Approximate values from a learned model for possibly hypothetical materials (not simulated directly)

Compound	Space group	Case	Method	Remark	Acceptor ionization energy (0/-) [eV]
MgCuAl2Te4	I-4	N on Te's site	ML-hybrid DFT (HSE06)	further charges may be stable	0.15
alarsite (aluminum arsenate)	-	H interstitial defect	ML-r²SCAN with HSE06 band edges	further charges may be stable	4.36
strontium selenogallate	#70	Ga-on-Sr antisite defect	ML-DD-RSH-CAM	further charges may be stable	1.48
sodium hexafluoroaluminate	#33	native F interstitial	ML-DD-RSH-CAM	further charges may be stable	5.45
BaMg₂Bi₂	#164	Ba-site Rb	ML-DD-RSH-CAM	further charges may be stable	0.00
AlN	P63mc	Tb on Al's site	ML-hybrid DFT (HSE06)	further charges may be stable; 4f levels left out	5.82
Ba₂Ti₄O₉F₂	#12	Ti-site Al	ML-hybrid DFT (HSE06)	further charges may be stable	1.02
barium ditelluride	#140	Te-site Sb	ML-r²SCAN+rVV10 with HSE06 band edges	further charges may be stable	0.21
CaZnSi2O6	C2/c	Al on Si's site	ML-r²SCAN with HSE06 band edges	further charges may be stable	1.39
Al₆Fe₃Si₃Se₄S₅	#122	missing Si atom	ML-r²SCAN+rVV10 with HSE06 band edges	further charges may be stable	0.97
perovskite bismuth indate	#33	O-site Cl	ML-hybrid DFT (HSE06)	further charges may be stable	3.51
Na₃Tm₂InSe₆	#12	In-site Mg	ML-r²SCAN+rVV10 with HSE06 band edges	further charges may be stable; 4f levels left out	0.25
CaF2	Fm-3m	Na on Ca's site	ML-hybrid DFT (HSE06)	further charges may be stable	1.17
Ca₅Sn₂As₆	#55	Sn-site Co	ML-hybrid DFT (HSE06)	further charges may be stable	0.03
CaLaYPo₄	#8	La-site Zn	ML-r²SCAN with HSE06 band edges	further charges may be stable	0.00
Ga2GeSe	I-42d	N on Se's site	ML-hybrid DFT (HSE06)	further charges may be stable	0.01
MgBe₂S₃	#9	Be-site Li	ML-r²SCAN with HSE06 band edges	further charges may be stable	0.89
Sr₂GaAlS₅	#36	Al-site Cd	ML-r²SCAN+rVV10 with HSE06 band edges	further charges may be stable	0.66
CuGaSeS	#24	Ga-site Zn	ML-r²SCAN with HSE06 band edges	further charges may be stable	0.05
GaN	P42/mnm	Mg on Ga's site	ML-DD-RSH-CAM	further charges may be stable	0.73
Ba₄Ti₃O₁₀	#42	O-site Al	ML-r²SCAN with HSE06 band edges	further charges may be stable	3.29
Rb₄HfThTe₃S₃	#12	missing Rb atom	ML-r²SCAN+rVV10 with HSE06 band edges	further charges may be stable	0.33
CsRhTiSe₃	#62	Rh-on-Ti antisite defect	ML-r²SCAN with HSE06 band edges	further charges may be stable	0.64
BaMg₃TiN₄	#8	Ti-site Al	ML-hybrid DFT (HSE06)	further charges may be stable	0.45